Every entry in this file is a machine-learned estimate of what the listed functional would return, not a calculated or measured result. Some random noise has been added.

Note on the Al_Sr-Cl_O associate in antiferrodistortive strontium titanium oxide: complex binding energy for neutral defects (positive means attraction) with surrogate HSE06 is about 0.9 eV.
For the association energy for neutral pair from neutral constituents (positive = bound) of Br on N's site next to interstitial Ag in h-BN (P63/mmc), surrogate HSE06 yields 2.17 eV.
System: Sr on Ga's site next to interstitial Nb in zinc-blende GaP (F-43m); functional: surrogate HSE06; E_bind (neutral defects, isolated defects minus complex): 3.07 eV.
The surrogate HSE06 data give the binding energy (positive if they attract) (between neutral defects) for F on O's site next to S on O's site in monoclinic ZrO2 (P21/c) as 0.1 eV.
Note that the surrogate HSE06 binding energy (positive if they attract) (between neutral defects) for a complex of the aluminum vacancy and a scandium-on-aluminum substitution in θ-Al₂O₃ is about 0.2 eV.
The table lists the surrogate HSE06 binding energy (positive if they attract) (between neutral defects) for Zr_{i}-Ba_{La} in hexagonal lanthanum sesquioxide (P-3m1) as about 4.5 eV.
The surrogate HSE06 result for the pair binding energy (neutral pair from neutral constituents, positive = bound) of a nearest-neighbor Au_{i}–O_{Te} pair in cadmium telluride (CdTe) is 0.7 eV.
The surrogate HSE06 E<sub>b</sub> for neutral defects (positive = bound) for Cl on N's site next to S on N's site in BN (F-43m) is 1.0 eV.
